These notes report only estimates from a machine-learned model of what the named methods would give, not calculations or measurements. Some random noise has been added.

The ML-DFT (r2SCAN) value of the relaxed work of separation for Co (0001) in contact with TiC (110) (rock salt structure) across an interface containing a sheet density of 1.3e15 H atoms per cm² (remark: not checked against measurements) is 3.3 J m-2.
If ML-r2SCAN+rVV10 is used for Ag (111) bonded to LaGaO3 (010) (orthorhombic perovskite structure) with C impurities at 8.8e14 cm⁻² in between (remark: this method failed a lab check: a work of adhesion's change between two substrates), the resulting relaxed separation work is about 0.3 J m-2.
The short answer is that the ML-r2SCAN+rVV10 relaxed separation energy per unit area for the In (101)-on-Ti5Si3 (10-10) (Mn5Si3 structure) interface carrying 13.2 F atoms per square nanometre (remark: this method has passed no lab check, and failed one on pairs that react) is 0.52 J m-2.
Applied to Ti (0001) in contact with BaO-terminated BaZrO3 (001) (cubic perovskite structure) across an interface containing Cl at a coverage of 1 ML (remark: not checked against measurements), ML-DFT (r2SCAN) gives the relaxed separation work (lower of the values for leaving the impurity on the film or on the substrate) as about 0.1 J m-2.
With the ML-r2SCAN+rVV10 functional, the relaxed work of separation for the Ag (001)/HfGeO4 (001) (scheelite structure) interface with 8.5 atoms/nm² of O (remark: this method failed a lab check: a work of adhesion's change between two substrates) works out to 0.4 J m-2.
In ML-DFT (r2SCAN), the relaxed interfacial work of separation associated with TiAl (101) in contact with HfO2 (210) (polar orthorhombic hafnia structure) across an interface containing Mg at a dose of 7.0e14 cm^-2 (remark: not checked against measurements) is 1.57 J m-2.
Result for an overlayer of Sn (100) on RuB2 (110) (ruthenium diboride structure) with 9.1e14 atoms/cm² of F at the buried interface (remark: not checked against measurements), ML-DFT (r2SCAN) level, work of separation (relaxed, with the impurity staying on whichever surface gives the lower energy): 0.1 J m-2.
Within the ML-r2SCAN+rVV10 approximation, the work of separation (relaxed separated slabs minus the joined interface, per unit area, with the impurity on its preferred side) for the Ir (111)/PtCoO2 (01-12) (delafossite structure) interface after the addition of 4.3 atoms of F per square nanometre (remark: this method has passed no lab check, and failed one on pairs that react) takes the value 1.26 J m-2.
